* Sr2Eu(AsO4)2 (space group R-3m): ML-DFT-r2SCAN net magnetization 0.567 Bohr magnetons per atom
* triclinic Cl₄GdH₂La (space group P1̄): ML-r2SCAN+rVV10 net magnetization 0.000 Bohr magnetons per atom
* Sc5Pt4Sn6 (space group Immm): ML-DFT-r2SCAN net magnetization 0.000 Bohr magnetons per atom
* orthorhombic Fe₁₄MgV (space group Cmmm): ML-DFT-r2SCAN net magnetization 2.088 Bohr magnetons per atom
* tetragonal Al₂CaTe₄ (space group I4̄): ML-r2SCANh net magnetization 0.000 Bohr magnetons per atom
* tetragonal Ru₃Sb (space group P4̄m2): ML-DFT-r2SCAN net magnetization 0.000 Bohr magnetons per atom
* monoclinic CdCu₂GeIn₃Rh (space group Pm): ML-DFT-r2SCAN net magnetization 0.000 Bohr magnetons per atom
* rhombohedral Ca₁₃F₄₃Zn₆ (space group R3): ML-DFT-r2SCAN net magnetization 0.037 Bohr magnetons per atom
* orthorhombic KPt₂Se₃ (space group Cmcm): ML-DFT-r2SCAN net magnetization 0.000 Bohr magnetons per atom
* Y2Mg2Se5 (space group C2/m): ML-r2SCAN+rVV10 net magnetization 0.000 Bohr magnetons per atom
* orthorhombic FeTcTh₂ (space group Amm2): ML-DFT-r2SCAN net magnetization 0.000 Bohr magnetons per atom
* monoclinic LiPd₂Ta₄W₃ (space group C2/m): ML-DFT-r2SCAN net magnetization 0.000 Bohr magnetons per atom